Estimates, from a fitted model

Columns: ML-estimated band-gap energy [eV]; ML-estimated highest zone-centre phonon frequency [cm⁻¹]; ML-estimated volume per atom [Å³]; ML-estimated melting point T_m [K]; ML-estimated optical dielectric constant
Cs3Ta3(BO6)2 | 4.10, 1268, 14.3, 1618, 3.9
LaTlGeO4 | 3.77, 775, 16.6, 1361, 4.1
Ba0.15Ge0.85O | 2.77, 694, 16.9, 1123, 5.0
BaZrS1.4Se1.6 | 1.46, 357, 26, 1705, 8
SrGa2Se4 (strontium selenogallate) | 2.93, 287, 27, 1290, 5.7
tetragonal Al1.9In0.1PAs (space group I-42d) | 2.21, 440, 22, 1922, 7.8
P2S5 (phosphorus pentasulfide) | 3.08, 631, 25, 549, 4.8
CsLaZn2CdS5 | 3.10, 361, 25, 1458, 5.0
BaBi0.94Sb0.06ClO2 | 3.57, 599, 22, 1303, 3.9
LaAgTe2 (lanthanum silver telluride) | 1.18, 142, 30, 1443, 10
HoLa(FeO3)2 | 2.03, 666, 11.8, 1953, 5.4
GaP0.8Sb0.2 | 1.79, 369, 22, 1407, 10
Li0.02Tl0.98S (lithium thallium sulfide) | 1.12, 323, 26, 803, 9
EuErCuO3 (europium erbium copper oxide) | 2.04, 555, 14.7, 1808, 5.2
InHg4As1.3Br4.7 | 2.20, 246, 30, 599, 5.6
hexagonal Mg3AsS4Cl (space group P63mc) | 3.10, 439, 22, 1141, 4.5